Q: What does ML-r2SCAN+rVV10 with HSE06 band edges give for a hexagonal AuSn(101̄1)/cubic BaSnO₃(110) Schottky contact (remark: this method failed a lab check)?
A: The Schottky barrier Φn is -0.33 eV.

Task: estimate the ML-DFT-HSE06 result for Al₄Ge₃O₁₂ (space group C2/c, No. 15).
Answer: ε_inf 3.18